Crystal, Space group, System, Method, Remark, (0/+1) defect level above the top of the valence band [eV]
SnS2, P-3m1, Nb on the Sn site (Nb_Sn), ML-HSE06, further charges may be stable, 1.22
ordered Mg0.5Zn0.5SnAs2, I-4, Al on the Zn site (Al_Zn), ML-r²SCAN+rVV10 with HSE06 band edges, further charges may be stable, 0.98
MgTiO3, R-3, Nb on Ti's site, ML-DD-RSH-CAM, further charges may be stable, 5.18
Ra2OsO5(OH), Cm, Os vacancy, ML-r²SCAN with HSE06 band edges, further charges may be stable, 0.81
InSe, R-3m, As on Se's site, ML-DD-RSH-CAM, further charges may be stable, 0.07
HfO2, P21/c, Fe on the Hf site (Fe_Hf), ML-PBE0, further charges may be stable, 0.51
Ca2ZnN2, I4/mmm, interstitial Ca, ML-r²SCAN with HSE06 band edges, further charges may be stable, 1.47
BaCa5S6, C2/m, Cl on the S site (Cl_S), ML-HSE06, further charges may be stable, 3.25
ordered Mg0.125Cd0.875O, P3m1, In on the Cd site (In_Cd), ML-DD-RSH-CAM, further charges may be stable, 2.28
YSc3O6, Ia-3, Mn on the Sc site (Mn_Sc), ML-r²SCAN with HSE06 band edges, further charges may be stable, 2.14
LaMgInTe3, Cmcm, interstitial La (La_i), ML-HSE06, further charges may be stable, 1.62
C3H7KN8O4, P-1, K antisite on the C site (K_C), ML-r²SCAN with HSE06 band edges, further charges may be stable, 1.58